Approximate values from a learned model for possibly hypothetical materials (not simulated directly).

At the ML-r²SCAN+rVV10 level, tetragonal CaBaBi₂ intermetallic (I4/mmm, #139) shows an interband ε2 (0.75 eV) of 4.0.
At the ML-r2SCAN meta-GGA level, hexagonal Ca₂Zn₂Sn₃Pd₃Pt₇ (P6̄m2, #187) shows an interband ε2 (0.75 eV) of 50.
According to ML-r2SCAN meta-GGA, trigonal Mg₄In₇Al intermetallic (P3̄m1, #164) has an interband ε2 (0.75 eV) of 91.
According to ML-r2SCAN meta-GGA, orthorhombic titanium cobalt antimonide (Ti₄CoSb₂) (Pbam, #55) has an interband ε2 (0.75 eV) of 38.
According to ML-r2SCAN meta-GGA, tetragonal Y₂OW (P4/nmm, #129) has an interband ε2 (0.75 eV) of 22.
According to ML-r2SCAN meta-GGA, monoclinic Sc₄SiPTe₂ (P2/m, #10) has an interband ε2 (0.75 eV) of 1.7.
According to ML-r2SCAN meta-GGA, hexagonal SrPr₂ThPaTi (P6₃/mmc, #194) has an interband ε2 (0.75 eV) of 62.
At the ML-r2SCAN meta-GGA level, orthorhombic calcium iron nickel arsenide (CaFe₉NiAs₅) (Pmma, #51) shows an interband ε2 (0.75 eV) of 41.
According to ML-r²SCAN+rVV10, trigonal Y₈Sc₁₆MnPd₇O₈ (P3m1, #156) has an interband ε2 (0.75 eV) of 37.
At the ML-r2SCAN meta-GGA level, hexagonal lanthanum platinum boride (LaPt₄B) (P6/mmm, #191) shows an interband ε2 (0.75 eV) of 43.
According to ML-r2SCAN meta-GGA, triclinic La₃Cu₃Ag₄ intermetallic (P1, #1) has an interband ε2 (0.75 eV) of 61.
According to ML-r²SCAN+rVV10, monoclinic Mn₂MoTi₆ intermetallic (C2/m, #12) has an interband ε2 (0.75 eV) of 53.